# Estimates from a network trained on simulations for possibly hypothetical materials

At the ML model of a learned potential level, amorphous Si0.74Ta0.18Al0.08OxNy (N/(N+O) = 0.4) shows a density of 3.78 g/cm3.
According to ML-r2SCAN+rVV10, Fm-3m TiN(100) on R-3m Ca2Pt3O8(0001) (remark: this method failed a lab check) has an interface separation energy of 1.93 J m-2.
At the ML-DFT (r2SCAN) level, ZrSc5Ru2Pt2Rh [P-4m2] shows a formation energy per atom of -0.99 eV atom⁻¹.
According to ML-DFT (r2SCAN), Ag7Sn [Fm-3m] has a free-carrier plasma frequency of 6.52 eV.
At the ML-DFT (r2SCAN) level, a W3Ta/a-Al2O3 gate stack, with 7 O/nm² at the interface (remark: a learned potential made the glass; this method failed a lab check) shows a Φ_m,eff of 4.67 eV.
According to ML-DFT (r2SCAN), a Ba3RaBi4O10(141) slab [Pnma] has an ionization energy of 4.20 eV.
At the ML-DFT (r2SCAN) level, dilute-limit Al incorporation in Zr [P6/mmm] shows an enthalpy of solution from the pure element of -0.75 eV.
According to an ML model of the study of adsorption in HSE06+D4 (starting from r2SCAN+rVV10's structures), a Nb3Fe5B2(111) slab [P4/mbm] has a ΔE_ads(CO) at the HSE06-D4 level of -2.88 eV.
At the ML model of the study of a defect (r2SCAN+rVV10, against HSE06's band edges, with one trapped carrier's self-interaction removed) level, Sc(S) in HgCd3S4 [P-43m] (remark: further charges may be stable) shows a ΔH_f of the defect at E_F = E_VBM + E_g/2 in its most favorable growth limit of 3.46 eV.
According to ML-r2SCAN on a learned potential's paths, O vacancy migration in C30H48O2 [I-4c2] (ion charge: -2, path: the easiest) has an activation barrier for hopping of 1.44 eV.
At the ML-r2SCAN+rVV10 with HSE06 band edges level, the BaO-terminated BaTiO3(001) (cubic perovskite type)–Rh(001) interface shows an electron injection barrier of 1.50 eV.
According to ML-hybrid DFT (HSE06), Fe(Ga) in Ga2O3 [R-3c] (remark: further charges may be stable) has a trap level E_t − E_v (+1/0) of 0.97 eV.
At the ML-DFT (r2SCAN) level, HfZrZnGa3Fe6 [P-6m2] shows a free-carrier plasma frequency of 2.34 eV.
At the ML-HSE06+SOC level, Hg0.0625Cd0.75Mg0.1875Se0.3125Te0.6875/Hg0.6875Zn0.3125Te on MgS0.3125Se0.6875(001) (remark: this method failed a lab check) shows a valence-band offset (Hg0.0625Cd0.75Mg0.1875Se0.3125Te0.6875 minus Hg0.6875Zn0.3125Te) of -0.60 eV.
According to ML-r2SCAN and r2SCAN+rVV10, HfCd2Cl8 [P21] has a static dielectric constant ε_0 of 7.0.
According to ML-hybrid DFT (HSE06), In3O3N [R3m] has an estimated E_g of 1.13 eV.
At the ML-r2SCAN with HSE06 band edges level, H(i) in HfS2 [Fd-3m] (remark: further charges may be stable) shows a trap level E_t − E_v (+1/0) of 1.41 eV.
According to ML-DFT (r2SCAN), Li4ScPu2N5 [P21/m] has a formation energy per atom of -1.21 eV atom⁻¹.
According to ML-DFT (r2SCAN), a MgPd6Ti(101) slab [P4/mmm] has a specific surface energy of 1.76 J m-2.
According to ML-r2SCAN+rVV10 with HSE06 band edges, BaAu2P4(001) covered by Ba2In2O5(100) has a valence-band offset (Ba2In2O5 minus BaAu2P4) of -0.89 eV.
According to ML-HSE06+SOC, In0.0625Al0.125Ga0.8125As0.75P0.25/Al0.9375Ga0.0625As on GaAs(001) (remark: this method failed a lab check) has a valence-band offset (In0.0625Al0.125Ga0.8125As0.75P0.25 minus Al0.9375Ga0.0625As) of 0.39 eV.
According to ML-GW (G₀W₀@HSE06), Ca2ScPaCo2O9 [P-1] has an estimated E_g of 2.85 eV.
At the ML-HSE06+SOC level, the ZnO/Mg0.3125Cd0.125Zn0.5625O heterojunction, strained to GaN (0001) (remark: this method failed a lab check) shows a valence-band offset (ZnO minus Mg0.3125Cd0.125Zn0.5625O) of 0.26 eV.
At the ML-r2SCAN+rVV10 level, the V-terminated SrVO3(001) (cubic perovskite type)–Fe(110) interface (remark: this method failed a lab check) shows a work of interfacial separation per unit area of 2.62 J m-2.